Rough figures, taken from calculations and perturbed at random

zinc-blende CdTe, nearest-neighbor pair of Ga on the Cd site and Ag in place of one Cd atom | approximate HSE06 | equilibrium binding energy at the conduction band's bottom: 0.45 eV
bixbyite Y2O3, Al substituting for Y next to Zr occupying one Y site | approximate HSE06 | binding energy (positive if they attract) (Al_Y(0) + Zr_Y(+1) → Al_Y–Zr_Y(+1)): 0.13 eV
argutite (GeO2), vacancy on the germanium site next to a hydrogen atom at an interstitial site | approximate HSE06 (remark: the host may rearrange around v_Ge–H_i(0); v_Ge–H_i can rearrange into a lower defect; the host may rearrange around v_Ge(-1); v_Ge can rearrange into a lower defect) | charge-conserving binding energy for v_Ge(-1) + H_i(+1) → v_Ge–H_i(0): 2.33 eV
zinc-blende GaP, nearest-neighbor pair of a V_P vacancy and Te on the P site | approximate HSE06 (remark: Te_P–v_P can rearrange into a lower defect; v_P can rearrange into a lower defect) | E_B (neutral): 1.81 eV